interface between LaGe and BeTe(001) by ML-r²SCAN with HSE06 band edges (remark: this method failed a lab check) → n-type SBH 1.25 eV
TaB on ZnSe(001) by ML-r²SCAN with HSE06 band edges (remark: this method failed a lab check) → n-type SBH 1.23 eV
interface between NbGa₃ and Ge(001) by ML-r²SCAN with HSE06 band edges (remark: this method failed a lab check) → n-type SBH 0.54 eV
interface between Ta₅B₆ and GaP(110) by ML-r²SCAN with HSE06 band edges (remark: this method failed a lab check) → n-type SBH 1.12 eV
ZrNi2Si2 on InGaP2(001) by ML-r²SCAN with HSE06 band edges (remark: this method failed a lab check) → n-type SBH 0.85 eV
interface between VCoSi and AlGaN₂(000-1) by ML-r²SCAN with HSE06 band edges (remark: this method failed a lab check) → n-type SBH 1.89 eV
interface between Ti₃Pd₅ and Ga₂AsSb(001) by ML-r²SCAN with HSE06 band edges (remark: this method failed a lab check) → n-type SBH 0.12 eV
interface between RuB₂ and AlAs(001) by ML-r²SCAN with HSE06 band edges (remark: this method failed a lab check) → n-type SBH 0.81 eV